* film of Fe(110) on Si-terminated A15-structured Mo3Si(110): ML-r²SCAN+rVV10 (remark: this method failed a lab check) work of separation 4.1 J m-2
* film of Os(0001) on MoSi-terminated A15-structured Mo3Si(001): ML-r²SCAN+rVV10 (remark: this method failed a lab check) work of separation 4.8 J m-2
* film of Mg(0001) on Sn-terminated orthorhombic perovskite-structured SrSnO3(010): ML-r²SCAN+rVV10 (remark: this method failed a lab check) work of separation 2.6 J m-2
* film of Ru(0001) on CrB-structured VB(111): ML-r²SCAN+rVV10 (remark: this method failed a lab check) work of separation 5.4 J m-2